Surrogate-model predictions for real and hypothetical materials (not simulated directly):

We ran ML-r2SCAN with HSE06's shift on a-(TiO2)0.91(HfO2)0.09 (remark: a learned potential made the glass; this method failed a lab check) and found that its predicted Tauc gap is 4.02 eV.
We ran ML-r2SCAN with HSE06's shift on amorphous W80Ta20 oxynitride with 44% N (remark: a learned potential made the glass; this method failed a lab check) and found that its predicted Tauc gap is 2.99 eV.
We ran ML-r2SCAN with HSE06's shift on a-Al0.65Si0.35O0.638N0.691 (remark: a learned potential made the glass; this method failed a lab check) and found that its predicted Tauc gap is 4.74 eV.
When a-Ge31P8Te24Se37 is calculated with ML-r2SCAN with HSE06's shift (remark: a learned potential made the glass; this method failed a lab check), the predicted Tauc gap is 0.88 eV.
When a-(ZrO2)0.47(SiO2)0.38(SrO)0.15 is calculated with ML-r2SCAN with HSE06's shift (remark: a learned potential made the glass; this method failed a lab check), the predicted Tauc gap is 5.53 eV.
We ran ML-r2SCAN with HSE06's shift on Hf–Al–O–N glass (24.1 at.% Hf, 14.2 at.% Al, 46.3 at.% O and 15.4 at.% N) (remark: a learned potential made the glass; this method failed a lab check) and found that its predicted Tauc gap is 4.03 eV.
We ran ML-r2SCAN with HSE06's shift on a-(ZrO2)0.71(TiO2)0.23(BaO)0.06 (remark: a learned potential made the glass; this method failed a lab check) and found that its predicted Tauc gap is 4.47 eV.
We ran ML-r2SCAN with HSE06's shift on a-(SiO2)0.925(La2O3)0.043(B2O3)0.032 (remark: a learned potential made the glass; this method failed a lab check) and found that its predicted Tauc gap is 6.81 eV.
When amorphous Al43Te30Co27 oxide is calculated with ML-r2SCAN with HSE06's shift (remark: a learned potential made the glass; this method failed a lab check), the predicted Tauc gap is 3.92 eV.
We ran ML-r2SCAN with HSE06's shift on amorphous Zn67Ti19In14 oxide (remark: a learned potential made the glass; this method failed a lab check) and found that its predicted Tauc gap is 3.03 eV.
We ran ML-r2SCAN with HSE06's shift on amorphous Te66Cr27Ti7 oxide (remark: a learned potential made the glass; this method failed a lab check) and found that its predicted Tauc gap is 3.44 eV.
We ran ML-r2SCAN with HSE06's shift on a-(SiO2)0.913(P2O5)0.049(Y2O3)0.038 (remark: a learned potential made the glass; this method failed a lab check) and found that its predicted Tauc gap is 7.05 eV.
When amorphous Ge41Hf22Si20Zr17 oxide is calculated with ML-r2SCAN with HSE06's shift (remark: a learned potential made the glass; this method failed a lab check), the predicted Tauc gap is 5.39 eV.
When a-(SiO2)0.76(ZnO)0.24 is calculated with ML-r2SCAN with HSE06's shift (remark: a learned potential made the glass; this method failed a lab check), the predicted Tauc gap is 4.99 eV.
When amorphous Si54Zr46 oxynitride with 50% N is calculated with ML-r2SCAN with HSE06's shift (remark: a learned potential made the glass; this method failed a lab check), the predicted Tauc gap is 3.57 eV.
When amorphous Ge17Se50Ba33 is calculated with ML-r2SCAN with HSE06's shift (remark: a learned potential made the glass; this method failed a lab check), the predicted Tauc gap is 2.24 eV.
We ran ML-r2SCAN with HSE06's shift on amorphous Al31Hf32Si19Ti18 oxide (remark: a learned potential made the glass; this method failed a lab check) and found that its predicted Tauc gap is 4.40 eV.
When a-Al0.56La0.44O0.644N0.571 is calculated with ML-r2SCAN with HSE06's shift (remark: a learned potential made the glass; this method failed a lab check), the predicted Tauc gap is 3.54 eV.
When a-(TeO2)0.81(BaO)0.19 is calculated with ML-r2SCAN with HSE06's shift (remark: a learned potential made the glass; this method failed a lab check), the predicted Tauc gap is 3.66 eV.
When a-(Ta2O5)0.307(HfO2)0.536(TeO2)0.157 is calculated with ML-r2SCAN with HSE06's shift (remark: a learned potential made the glass; this method failed a lab check), the predicted Tauc gap is 4.54 eV.
We ran ML-r2SCAN with HSE06's shift on a-Hf0.79Si0.15La0.06O1.026N0.629 (remark: a learned potential made the glass; this method failed a lab check) and found that its predicted Tauc gap is 3.67 eV.
When amorphous Sn85Ga9Ta6 oxide is calculated with ML-r2SCAN with HSE06's shift (remark: a learned potential made the glass; this method failed a lab check), the predicted Tauc gap is 2.51 eV.
We ran ML-r2SCAN with HSE06's shift on amorphous Si39Ge34Al23Sr4 oxide (remark: a learned potential made the glass; this method failed a lab check) and found that its predicted Tauc gap is 5.32 eV.
We ran ML-r2SCAN with HSE06's shift on amorphous Si56Pd23Al21 oxide (remark: a learned potential made the glass; this method failed a lab check) and found that its predicted Tauc gap is 4.09 eV.
We ran ML-r2SCAN with HSE06's shift on a-(MgO)0.606(Sc2O3)0.143(HfO2)0.206(TiO2)0.046 (remark: a learned potential made the glass; this method failed a lab check) and found that its predicted Tauc gap is 4.86 eV.
When amorphous As44P14Se37S5 is calculated with ML-r2SCAN with HSE06's shift (remark: a learned potential made the glass; this method failed a lab check), the predicted Tauc gap is 1.31 eV.
When amorphous Zr78Cu22 oxynitride with 38% N is calculated with ML-r2SCAN with HSE06's shift (remark: a learned potential made the glass; this method failed a lab check), the predicted Tauc gap is 3.05 eV.
When a-Ge17As33Te50 is calculated with ML-r2SCAN with HSE06's shift (remark: a learned potential made the glass; this method failed a lab check), the predicted Tauc gap is 0.68 eV.
We ran ML-r2SCAN with HSE06's shift on a-Ge28Sb37Se35 (remark: a learned potential made the glass; this method failed a lab check) and found that its predicted Tauc gap is 0.45 eV.
We ran ML-r2SCAN with HSE06's shift on a-(SiO2)0.571(ZrO2)0.204(MgO)0.204(B2O3)0.02 (remark: a learned potential made the glass; this method failed a lab check) and found that its predicted Tauc gap is 5.82 eV.
When amorphous Sb85W15 oxide is calculated with ML-r2SCAN with HSE06's shift (remark: a learned potential made the glass; this method failed a lab check), the predicted Tauc gap is 3.42 eV.
We ran ML-r2SCAN with HSE06's shift on amorphous Si59Hf20B17P4 oxide (remark: a learned potential made the glass; this method failed a lab check) and found that its predicted Tauc gap is 6.47 eV.